Properties predicted by machine learning for materials that may not exist (not first-principles results).

Crystal & Symmetry & Case & Theory & Remark & Result \\
\hline
Sc$_{4}$Ge$_{2}$N & I4/mmm & - & ML-DFT-LDA & - & B$_{0}$ 112 GPa \\
CuGaSi2O6 & C2/c & - & ML-HSE06 hybrid DFT & - & predicted band gap E$_{g}$ 3.31 eV \\
DyCuW2O8 & P2/c & N on O's site, in the growth that favours it most & ML-r²SCAN with HSE06 band edges & further charges may be stable & formation energy (E$_{F}$ = E$_{g}$/2) 2.41 eV \\
NaAsS$_{2}$ & R-3 & - & ML-DD-r²SCANH with spin-orbit coupling & - & predicted band gap E$_{g}$ 3.25 eV \\
In$_{3}$Y$_{13}$O$_{24}$ & C2 & - & ML-HSE06 hybrid DFT & - & high-frequency dielectric constant 3.65 \\
crystalline Al3W on amorphous Al2O3 & - & - & ML-r2SCAN meta-GGA & a learned potential made the glass; this method failed a lab check & EWF 3.78 eV \\
Mg2TeSe & Cm & Sc on Mg's site, in the growth that favours it most & ML-r²SCAN+rVV10 with HSE06 band edges & further charges may be stable & formation energy (E$_{F}$ = E$_{g}$/2) 0.46 eV \\
MgW$_{2}$O$_{6}$ & P4$_{2}$/mnm & (110) face & ML-r2SCAN meta-GGA & - & r2SCAN-calculated hydrogen adsorption energy ΔE_H 0.04 eV \\